Ta6Co6Be (R-3m, No. 166) by ML-r²SCAN -> formation energy from the elements -0.16 eV per atom
ZrNi3Ga2 (P-3m1, No. 164) by ML-r²SCAN -> estimated band-gap energy 0.00 eV
Mg2Cu/InP(110) stack by ML-r²SCAN with HSE06 band edges (remark: this method failed a lab check) -> ΦBn 0.18 eV
Li4CdBrCl5 (C2/m), temperature: 300 by ML-r²SCAN -> directionally averaged lattice thermal conductivity κl at room temperature for a monoisotopic composition (Peierls–Boltzmann equation, r2SCAN) 1.15 W/m-K
ScBe2PRuPt (I-4m2) by ML-r²SCAN -> formation energy from the elements -0.81 eV per atom
Bi3ScO6 (Cmc21, No. 36), (110)-oriented surface by an ML model of the study of adsorption in HSE06 (starting from r²SCAN+rVV10's structures) -> energy of adsorption of CO from the Heyd–Scuseria–Ernzerhof (HSE06) functional -0.15 eV
AgInZrS4 (Pnma) by ML-r²SCAN -> formation energy from the elements -1.06 eV per atom
Zn(ScH4)2 (I4122) by ML-r²SCAN -> estimated band-gap energy 1.19 eV
Sr8YB7O20 (P21/m, No. 11) by ML-r²SCAN -> estimated band-gap energy 4.95 eV
MgScGaO4 (P4122, No. 91) by ML-r²SCAN and HSE06 -> optical dielectric constant 3.47
Ge-doped hcp-Co at 700 K by ML-r²SCAN -> grain boundary segregation free energy -0.28 eV
a-Al22.2Si17.4O44.7N15.7 by ML-r²SCAN+rVV10 (remark: a learned potential made the glass) -> per-atom formation energy -2.54 eV per atom
LiAgSe (F-43m, No. 216) by ML-r²SCAN -> shear modulus μ 16.8 GPa
WF4 (Fdd2, No. 43) by ML-r²SCAN+U -> shear modulus μ 16.8 GPa
Ti4CuZn (P4/mmm, No. 123), (100)-oriented surface by ML-RPBE -> RPBE adsorption energy of O -3.01 eV
NdHg2V2 (P4/nmm), (112) surface by ML-r²SCAN -> WF 3.75 eV